Output of a DFT surrogate for real and hypothetical materials (not simulated directly):

According to ML-r2SCAN, Ca4AgCu3 (Pmm2) has an elastic constant (C66) of 22.6 GPa. At the ML-r2SCAN level, LaAu2AlGe (P4/nmm) shows an elastic constant (C66) of 38.0 GPa. According to ML-r2SCAN, Tl5SF4 (I4/m) has an elastic constant (C66) of 11.0 GPa. At the ML-r2SCAN level, MnPd6Zn5 (I4/mmm) shows an elastic constant (C66) of 63.6 GPa.